Mg2CrZrO6 [I4/m] by ML-r²SCAN+U and HSE06 -> ε_inf 4.8
SbO(AsO4) [Cmc21], neutral O vacancy, O-rich by ML-DFT (r2SCAN) -> defect formation energy 2.1 eV
Si0.46Bi0.39Pb0.15Ox glass by ML-r²SCAN+rVV10 (remark: a learned potential made the glass) -> mass density 6.1 g/cm³
KNbxSb1−xO3 (x = 0.75)/LaScO3 heterostructure (substrate: LaInO3(001)) by an ML model of a dielectric-dependent hybrid+SOC (remark: this method failed a lab check) -> conduction band offset Ec(LaScO3) − Ec(KNb0.75Sb0.25O3) 3.1 eV